Task: estimate the ML-r2SCAN meta-GGA result for Ti4InO in P4/mcc.
Answer: bulk modulus (K) 134 GPa

Q: What does ML-r2SCAN meta-GGA give for YPb9Pd3 in C2/m?
A: The bulk modulus (K) is 52 GPa.